Approximate values from a learned model for known or invented materials (not simulated directly)

According to ML-r²SCAN, a neutral O vacancy in C2As2O in P-3m1 (O-rich) has a formation energy E_f of 3.39 eV. According to ML-r²SCAN, a neutral S vacancy in IrPtS2O2 in P4/mmm (S-rich) has a formation energy E_f of 1.69 eV. At the ML-r²SCAN level, the neutral Va_Cu defect in LaRh2Cu in Pnma (copper chemical potential at its upper limit) shows a formation energy E_f of 0.75 eV. At the ML-r²SCAN+rVV10 level, the neutral Va_Br defect in Ca6Br5Cl7 in Amm2 (bromine chemical potential at its upper limit) shows a formation energy E_f of 4.50 eV.